Estimated by a model fitted to DFT

Within surrogate r²SCAN+rVV10, tin(100) deposited on Sr-terminated strontium zirconate (101) (remark: this method failed a lab check: a work of adhesion's change between two substrates) is found to have an ideal work of separation of 0.79 J m-2. Within surrogate r²SCAN+rVV10, titanium(0001) deposited on molybdenum mononitride (10−11) (remark: this method has passed no lab check, and failed one on pairs that react) is found to have an ideal work of separation of 5.39 J m-2.